Surrogate-model predictions

[ML-HSE] α-aluminium oxide, (C_{Al}–Cr_{i}) defect complex (remark: shallow levels aren't counted): E(3+/2+) - E_VBM = 3.05 eV
[ML-HSE] cubic yttrium(III) oxide in Ia-3, cubic, (In_{Y}–Ni_{Y}) defect complex (remark: shallow levels aren't counted): E(+/0) - E_VBM = 0.95 eV